Ac2Mn2Zn3Ag5 (001) surface (#7); ML-r²SCAN; surface energy σ 0.99 J/m2